Machine-learning estimates, not calculations

Pm-3m CoGa(110) on P-3m1 PdTe2(0001) was studied in ML-r2SCAN+rVV10, where its W_sep equals 1.43 J/m2.

Within ML-r2SCAN+rVV10, ZnO(0001)B [P63mc] on top of Ag2BaS2(0001) [P-3m1] is found to have a W_sep of 1.18 J/m2.